Machine-learning estimates, not calculations

tetragonal La2O2Te(103) with a rhombohedral CsICl2(10-11) overlayer | surrogate r2SCAN+rVV10 | work of separation: 1.06 J/m²
P21/c ZrO2(110) on Pnma CuSbS2(001) | surrogate r2SCAN+rVV10 | work of separation: 0.58 J/m²
rhombohedral SnSb2Te4(0001) with an orthorhombic IrGe(011) overlayer | surrogate r2SCAN+rVV10 (remark: this method failed a lab check: work of separation) | work of separation: 0.75 J/m²
tetragonal AlGaAs2(001) [zincblende (100)] with an orthorhombic La3TaO7(001) overlayer | surrogate r2SCAN+rVV10 | work of separation: 1.28 J/m²
Pnma NiGe(101) on Cmcm ScGe(001) | surrogate r2SCAN+rVV10 | work of separation: 2.37 J/m²
orthorhombic Ti2Se(100) with a cubic ScNi2(110) overlayer | surrogate r2SCAN+rVV10 | work of separation: 3.55 J/m²
Fm-3m HfO2(110) on P63mc AlN(11-20) | surrogate r2SCAN+rVV10 | work of separation: 2.24 J/m²
P63/mmc CrSb(10-10) on P-3m1 Er2O2Se(0001) | surrogate r2SCAN+rVV10 (remark: this method failed a lab check: work of separation) | work of separation: 0.86 J/m²
W(110)/YAlO3(001) interface | surrogate r2SCAN+rVV10 (remark: this method failed a lab check: a work of adhesion's change between two substrates) | work of separation: 1.99 J/m²
tetragonal ZnIn2Te4(100) with a cubic Ir2P(100) overlayer | surrogate r2SCAN+rVV10 (remark: this method failed a lab check: work of separation) | work of separation: 1.93 J/m²
I4/mcm Ni2B(110) on P-6m2 TaN(10-11) | surrogate r2SCAN+rVV10 | work of separation: 4.44 J/m²
cubic Ni(100) with a cubic Ir(100) overlayer | surrogate r2SCAN+rVV10 | work of separation: 5.41 J/m²